compound	symmetry	functional	remark	result
BaRh2In2	No. 12	ML-r²SCAN	-	crystallographic density Dx 7.92 g/cm³
Ba3Au3P2	Cmcm	ML-r²SCAN+rVV10	-	max. plasma freq. 2.64 eV
TaC10As2H10Cl4	No. 12	ML-r²SCAN+rVV10	-	DOS effective mass m*_DOS (holes) 7.2 m_0
GaGeBr	No. 63	ML-r²SCAN+rVV10 shifted to the HSE06 gap	-	predicted absorption onset energy minus bandgap 0.063 eV
Ca2Hf12Ti10Sb11	No. 189	ML-r²SCAN	-	width of the photon-energy range with hyperbolic dispersion 0.000 eV
Zn(0001)–Fe2P-type Pd2Si(11−21) interface	-	ML-r²SCAN+rVV10	this method failed a lab check	Young's contact angle 1 degrees
CsAuS	No. 2	ML-GW (G0W0 from r²SCAN)	-	predicted SOC-corrected band gap 3.21 eV
Ca2V2AsPO12	P21/c	ML-r²SCAN	-	elastic stiffness constant C33 151 GPa